Machine-learning estimates, not calculations

Within ML-estimated hybrid DFT (HSE06), the Sr-Y pair (Sr$_\text{Si}$–Y$_\text{Si}$) in low quartz (silica) is found to have a binding energy (positive if they attract) (between neutral defects) of -0.15 eV. Within ML-estimated hybrid DFT (HSE06), the Se-Si pair (Se$_\text{O}$–Si$_\text{Hf}$) in monoclinic hafnia [P2$_1$/c, No. 14] (remark: shallow levels aren't counted) is found to have a transition level above valence band (+6/+4) of 0.68 eV. Within surrogate hybrid DFT (HSE06), the Be-Ti pair (Be$_\text{In}$–Ti$_\text{In}$) in InGaZnO$_4$ (IGZO) [P2/m, No. 10] (an ordered alloy) (remark: shallow levels aren't counted) is found to have a transition level above valence band (+1/0) of 0.49 eV. Within ML-predicted hybrid DFT (HSE06), a vacancy of O next to interstitial Be in cubic Sc2O3 [Ia-3] is found to have a binding energy (positive if they attract) (v_O(0) + Be_i(0) → v_O–Be_i(0)) of 0.89 eV. Within surrogate hybrid DFT (HSE06), the Ti-Co pair (Ti$_\text{Zr}$–Co$_\text{i}$) in monoclinic zirconium dioxide is found to have a binding energy (positive if they attract) (Ti_Zr(-1) + Co_i(+1) → Ti_Zr–Co_i(0)) of 0.64 eV. The Zr-Cu pair (Zr$_\text{Mg}$–Cu$_\text{i}$) in MgO (magnesium oxide) was studied in ML-predicted hybrid DFT (HSE06) (remark: shallow levels aren't counted), where its transition level above valence band (+3/+2) equals 4.2 eV. Within estimated hybrid DFT (HSE06), the Be-C pair (Be$_\text{Ga}$–C$_\text{P}$) in GaP (gallium phosphide) is found to have a binding energy (positive if they attract) (Be_Ga(-1) + C_P(-1) + h⁺ → Be_Ga–C_P(-1)) of -0.46 eV. Ga on Y's site next to Ti on Y's site in cubic Y2O3 [Ia-3] was studied in surrogate hybrid DFT (HSE06), where its binding energy (positive if they attract) (Ga_Y(-2) + Ti_Y(-1) → Ga_Y–Ti_Y(-3)) equals -0.05 eV. Within surrogate hybrid DFT (HSE06), the Ga-vacancy pair (Ga$_\text{La}$–V$_\text{La}$) in hexagonal lanthana is found to have a binding energy (positive if they attract) (Ga_La(-2) + v_La(-3) → Ga_La–v_La(-5)) of -0.39 eV. A pair made of S substituting for C and interstitial vanadium in 4H-silicon carbide was studied in estimated hybrid DFT (HSE06), where its binding energy (positive if they attract) (S_C(+2) + vanadium_i(+1) → S_C–vanadium_i(+3)) equals -0.83 eV. Within ML-predicted DFT (r2SCAN), Fe migration by the interstitial mechanism in LaAlO3 [R-3c] (rhombohedral, charge 0) is found to have a migration barrier of 1.13 eV. La on Al's site next to Se on O's site in θ-Al2O3 [C2/m] was studied in ML-hybrid DFT (HSE06), where its binding energy (positive if they attract) (La_Al(0) + Se_O(+1) → La_Al–Se_O(+1)) equals 0.61 eV.